# Machine-learning estimates for known or invented materials (not simulated directly)

With ML-HSE06 + spin-orbit coupling, we obtain for the In0.5625Ga0.4375As0.875P0.125/Al0.9375Ga0.0625As0.5P0.5 heterojunction, strained to AlP (001) (remark: this method failed a lab check) a VBM of In0.5625Ga0.4375As0.875P0.125 relative to Al0.9375Ga0.0625As0.5P0.5 of 1.01 eV.